In2GaCrO6 (R3) | ML-r²SCAN+U | T_Debye: 534 K
Mn4YTi (F-43m) | ML-r2SCAN | T_Debye: 414 K
SnZn2Pd4Mg (R-3m) | ML-r2SCAN | T_Debye: 250 K
Pt5Ba2Ge3 (Ibam) | ML-r2SCAN | T_Debye: 178 K
Ni3Ga7V3Al6Ba3 (R-3m) | ML-r2SCAN | T_Debye: 358 K
Ga2AgPdSr (P4/nmm) | ML-r2SCAN | T_Debye: 214 K
Nb2Li8GeS11 (Cmc21) | ML-r2SCAN | T_Debye: 271 K
Pt7Pd2Hg2Zn2Sc2 (I4/mmm) | ML-r2SCAN | T_Debye: 254 K
SnLa5Sb4 (I4/m) | ML-r²SCAN+rVV10 | T_Debye: 210 K
PdTiLa2 (P4/mmm) | ML-r2SCAN | T_Debye: 196 K
Ir3MnLa2 (P63/mmc) | ML-r2SCAN | T_Debye: 236 K
Ta2O3F3 (Pm-3m) | ML-r2SCAN | T_Debye: 490 K
InNb3(AsO4)6 (R3) | ML-r2SCAN | T_Debye: 380 K
Zn23Sr4 (P3m1) | ML-r2SCAN | T_Debye: 309 K
PdVHf2 (P4/mmm) | ML-r2SCAN | T_Debye: 261 K
CoS2O4As2F12 (Fdd2) | ML-r²SCAN+U | T_Debye: 206 K
Ta2NiGe2 (Immm) | ML-r2SCAN | T_Debye: 377 K
Si8H12CdN8O4 (P21/c) | ML-r²SCAN+rVV10 | T_Debye: 402 K
ordered Ca0.75Sr0.25Y2CuO5 (Pm) | ML-r2SCAN | T_Debye: 487 K
ZnBaSi3P4 (P-1) | ML-r²SCAN+rVV10 | T_Debye: 377 K
CrPd6Au (P4/mmm) | ML-r2SCAN | T_Debye: 278 K
GeSe2O8 (R3) | ML-r2SCAN | T_Debye: 385 K
TaGaO4 (P2/c) | ML-r2SCAN | T_Debye: 508 K
FeAlTiO5 (Cmc21) | ML-r²SCAN+U | T_Debye: 687 K
Hg3La2Na2 (I4/mmm) | ML-r2SCAN | T_Debye: 144 K
C6H4ClCu2N5 (Cc) | ML-r²SCAN+rVV10 | T_Debye: 403 K
Sc2Ge2Bi3S8 (P-31m) | ML-r2SCAN | T_Debye: 192 K
HgNi2CoB4 (R-3m) | ML-r2SCAN | T_Debye: 417 K
RuAlSi (Pnma) | ML-r2SCAN | T_Debye: 525 K
PtCo7Si16 (Fm-3m) | ML-r2SCAN | T_Debye: 481 K
BaMgGa3 (I-4m2) | ML-r2SCAN | T_Debye: 301 K
GaZn2SbN4 (Pm) | ML-r²SCAN+rVV10 | T_Debye: 513 K